We used a machine-learned model to estimate what the named method would give for every value below; these are not calculations or measurements. Some random noise has been added.

For the relaxed interfacial work of separation of Co(0001) deposited over carbon at 1/2 monolayer coverage on Ti-ended PbTiO₃(100) (remark: this method failed a lab check: a work of adhesion's change between two substrates), estimated r2SCAN+rVV10 yields 1.1 J/m2.
In the case of the Rh(001)/PdCoO₂(011̄2) junction incorporating oxygen at 13.9 atoms per nm² (remark: this method has passed no lab check, and failed one on pairs that react), the impurity-modified work of separation from estimated r2SCAN+rVV10 is 2.0 J/m2.
Property: film-substrate work of separation (including relaxation, with the impurity remaining on the surface where it is more stable); system: Rh(001) deposited over fluorine impurities at 1.3e15 cm⁻² on tetragonal zirconia-structured HfO₂(001) (remark: not checked against measurements); estimated r²SCAN value: about 0.5 J/m2.
Estimated r²SCAN predicts the relaxed work of adhesion for Li(110) bonded to AlN(112̄0) with an amount of zirconium equivalent to 1/3 ML in between (remark: not checked against measurements) to be about 1.98 J/m2.
Within the estimated r²SCAN approximation, the relaxed interfacial work of separation for Ni₂Si(210) coated with Ag(111), with oxygen at 1 monolayer coverage at the boundary (remark: not checked against measurements) takes the value 0.85 J/m2.
With the estimated r2SCAN+rVV10 functional, the impurity-modified work of separation for a film of W(110) on Nb₂O₅(111) with 6.9e14 sulfur atoms per square centimetre at the interface (remark: this method failed a lab check: a work of adhesion's change between two substrates) works out to 0.4 J/m2.
Property: relaxed work of separation; system: Re(0001) on Mo₂C(111) with 1.3e15 atoms/cm² of chlorine where the two meet (remark: not checked against measurements); estimated r²SCAN value: 1.9 J/m2.
At the estimated r2SCAN+rVV10 level, the work of separation for an overlayer of Ni(111) on Hf-ended SrHfO₃(101) with 6.8 atoms of oxygen per square nanometre at the buried interface (remark: this method failed a lab check: a work of adhesion's change between two substrates) is about 1.2 J/m2.
